Properties predicted by machine learning for materials that may not exist (not simulated directly):

| Formula | Space group | System | Method | Remark | Result |
|---|---|---|---|---|---|
| ErH2 on InGaP2(110) | - | - | ML-r2SCAN with HSE06 band edges | this method failed a lab check; 4f levels left out | p-type barrier height 1.13 eV |
| K2ScP2S7 | P-1 | - | ML-r2SCAN and r2SCAN+rVV10 | - | ωLO,max 649 cm^-1 |
| Ba2GdVO6 | P21/c | - | ML-DFT-r2SCAN | - | TD derived from the average phonon frequency 526 K |
| NaBa2AlF8 | I-4m2 | - | ML-DFT-r2SCAN | - | band gap Eg neglecting spin-orbit coupling (r2SCAN) 7.56 eV |
| Sc2CrRh9 | P4/mmm | neutral Rh vacancy | ML-DFT-r2SCAN | - | net magnetic moment of the vacancy supercell relative to the pristine supercell 0.113 μ_B |
| Na2MgO2 | Cmc21 | - | ML-r2SCAN+U | - | normal-incidence reflectance below the band gap 0.0602 |
| Ca2Ga2Si | C2/m | - | ML-DFT-r2SCAN | - | interband ε2 at 0.75 eV 18.1 |
| MgCo2Pd4Pt | R-3m | - | ML-DFT-r2SCAN | - | V/N 14.3 Å³/atom |